ML-r2SCAN predicts that a neutral O vacancy (VO) in monoclinic CsLaU2O8 (C2/m) has a change of the net moment by a vacancy of 1.645 μB.